Rough figures, taken from calculations and perturbed at random

Compound, Space group, Case, Functional, Result
wurtzite GaN, P63mc, Mg on Ga's site next to Zn on Ga's site, approximate DFT-HSE06, binding energy (positive if they attract) (Fermi level at mid-gap) -0.02 eV
orthorhombic HfO2, Pca2_1, nearest-neighbor Sr(Hf)–Mg(Hf) pair, approximate DFT-HSE06, binding energy (positive if they attract) (Mg_Hf(-2) + Sr_Hf(-2) → Mg_Hf–Sr_Hf(-4)) -0.68 eV
4H-SiC, -, nearest-neighbor O(i)–C(i) pair, approximate DFT-HSE06, binding energy (positive if they attract) (C_i(0) + O_i(-2) → C_i–O_i(-2)) 1.76 eV
β-Ga2O3, C2/m, N on O's site next to N on O's site, approximate DFT-HSE06, binding energy (positive if they attract) (N_O(0) + N_O(0) → N_O–N_O(0)) 1.94 eV
α-Al2O3, R-3c, nearest-neighbor Y(Al)–Ga(Al) pair, approximate DFT-HSE06, binding energy (positive if they attract) (Ga_Al(0) + Y_Al(0) → Ga_Al–Y_Al(0)) -0.2 eV
monoclinic ZrO2, P2_1/c, nearest-neighbor V(O)–Ta(Zr) pair, approximate DFT-HSE06, binding energy (positive if they attract) (Ta_Zr(0) + v_O(-1) + 2 e⁻ → Ta_Zr–v_O(-3)) 0.75 eV
wurtzite AlN, P6_3mc, nearest-neighbor N(i)–Zr(Al) pair, approximate DFT-HSE06, binding energy (positive if they attract) (Zr_Al(+1) + N_i(+1) → Zr_Al–N_i(+2)) -0.71 eV